Values estimated by a neural network for known or invented materials:

[ML-r²SCAN] RuCoMn4 (space group P2/m): average linear thermal expansion coefficient at 300 K = 11.8 ppm/K
[ML-r²SCAN] Cr2AsC (space group R3m): average linear thermal expansion coefficient at 300 K = 8.7 ppm/K
[ML-r2SCAN, quasi-harmonic to first order] Zn2ZrON2 (space group P63mc): mean linear thermal expansion coefficient at 300 K from r2SCAN = 5.6 ppm/K
[ML-r2SCAN, quasi-harmonic to first order] LaZr2Ni9 (space group R-3m): mean linear thermal expansion coefficient at 300 K from r2SCAN = 10.5 ppm/K